ML-r2SCAN+rVV10 predicts that a (001)-oriented tetragonal Te$_2$Ir$_9$Au$_3$Se$_4$ surface in P$\bar{4}$2m has a vacuum work function of 4.51 eV. ML-r2SCAN+rVV10 predicts that bilayer SrTa2F12 (remark: this method failed a lab check) has a separation work of 0.297 J/m2. ML-r2SCAN with HSE06 band edges predicts that a nitrogen dopant on an oxygen site ($\mathrm{N_{O}}$) in tetragonal ZrSiO$_4$ in I4$_1$/a (in the growth that favours it most) (remark: further charges may be stable) has a formation energy for E$_F$ in the middle of the band gap of 1.78 eV. ML-HSE06+SOC gives the junction between InGaP (93.75% In) and Al$_{0.3125}$Ga$_{0.6875}$P$_{0.125}$Sb$_{0.875}$ on GaAs(110) (remark: this method failed a lab check) a valence-band edge of the first layer above that of the second layer of -1.13 eV.